Rough figures, taken from calculations and perturbed at random.

Approximate DFT-HSE06 binding energy (positive if they attract) (Fermi level at the valence band's top) for the F(i)–H(i) pair in InGaZnO4 (IGZO) (P2/m, No. 10, atomically ordered alloy) (remark: F_i–H_i(+2) is lower with its parts further apart; the host may rearrange around F_i–H_i(+2); F_i can rearrange into a lower defect): about 0.10 eV.
For reference, the approximate DFT-r2SCAN binding energy (positive if they attract) (C_O(+6) + N_O(-1) → C_O–N_O(+5)) for the C(O)–N(O) pair in HfO2 (hafnium dioxide) (Pca21, No. 29) (remark: C_O–N_O(+5) may not be converged; the host may rearrange around C_O(+6); C_O(+6) may not be converged) is about 2.48 eV.
At the approximate DFT-HSE06 level, the binding energy (positive if they attract) (Fermi level at the valence band's top) for the C(As)–Si(Al) pair in zincblende aluminum arsenide is 0.34 eV.
The approximate PBE0 value of the binding energy (positive if they attract) (La_Hf(+1) + Y_Hf(0) → La_Hf–Y_Hf(+1)) for the La(Hf)–Y(Hf) pair in HfZrO4 (HZO) (Pc, No. 7, atomically ordered alloy) (remark: the host may rearrange around La_Hf–Y_Hf(+1); the host may rearrange around La_Hf(+1)) is about 1.14 eV.
The approximate DFT-r2SCAN binding energy (positive if they attract) (Si_B(+1) + v_N(-1) → Si_B–v_N(0)) for the Si(B)–V(N) pair in c-boron nitride (remark: v_N can rearrange into a lower defect) is about 4.50 eV.
The approximate DFT-HSE06 binding energy (positive if they attract) (Fermi level at mid-gap) for Ga on Si's site next to interstitial C in 4H-SiC (P63mc) is about 0.69 eV.
In this work, the binding energy (positive if they attract) (Al_Ga(0) + Li_i(+1) → Al_Ga–Li_i(+1)) for the Al(Ga)–Li(i) pair in wurtzite gallium(III) nitride at the approximate DFT-r2SCAN level is -0.02 eV.
We consider Al on Sn's site next to Ga on Sn's site in rutile SnO2 (P42/mnm), for which the approximate DFT-r2SCAN binding energy (positive if they attract) (Al_Sn(0) + Ga_Sn(-1) → Al_Sn–Ga_Sn(-1)) is -0.5 eV.
According to approximate DFT-HSE06, the binding energy (positive if they attract) (Fermi level at the conduction band's bottom) for the P(N)–Sn(Ga) pair in hexagonal gallium(III) nitride equals about 0.1 eV.
The table lists the approximate DFT-HSE06 binding energy (positive if they attract) (Mg_Hf(-2) + W_Hf(-3) → Mg_Hf–W_Hf(-5)) for Mg on Hf's site next to W on Hf's site in HfZrO4 (Pc, an ordered alloy) (remark: some electrons of Mg_Hf–W_Hf(-5) may be the host's own; Mg_Hf–W_Hf(-5) may not be converged; some electrons of W_Hf(-3) may be the host's own) as about -0.66 eV.
Going by approximate DFT-HSE06, the binding energy (positive if they attract) (Fermi level at mid-gap) for the N(O)–V(Al) pair in corundum (aluminium oxide) (remark: N_O–v_Al can rearrange into a lower defect; v_Al can rearrange into a lower defect) should be -0.83 eV.
The short answer is that the approximate DFT-HSE06 binding energy (positive if they attract) (In_Ga(0) + v_Ga(-1) → In_Ga–v_Ga(-1)) for the In(Ga)–V(Ga) pair in wurtzite gallium(III) nitride (remark: In_Ga–v_Ga can rearrange into a lower defect) is 0.14 eV.
